Predictions of a model fitted to DFT for real and hypothetical materials.

Calculations on the 3C-SiC(100)/PtGe interface with ML-r2SCAN with HSE06 band edges (remark: this method failed a lab check) yield an electron injection barrier of 0.68 eV.

With ML-r2SCAN with HSE06 band edges, we obtain for the O-terminated diamond(111)/TaSi2 interface (remark: this method failed a lab check) an electron injection barrier of 2.69 eV.

Calculations on the GaAs(100)/Ti2Ga3 interface with ML-r2SCAN with HSE06 band edges (remark: this method failed a lab check) yield an electron injection barrier of 0.55 eV.

Calculations on the Si(110)/VPd2 interface, with segregated La with ML-r2SCAN with HSE06 band edges (remark: this method failed a lab check) yield an electron injection barrier of 0.51 eV.